Machine-learning estimates, not calculations

Q: What does ML-estimated r2SCAN give for Si_int(-2) in zinc-blende AlAs?
A: The energy barrier for diffusion (excluding formation) is 0.99 eV.

Q: What does ML-HSE06 give for a nearest-neighbor pair of fluorine replacing an oxygen atom and a barium atom occupying a zirconium site in baddeleyite (ZrO2)?
A: The binding energy of the pair in charge state +2 is 0.42 eV.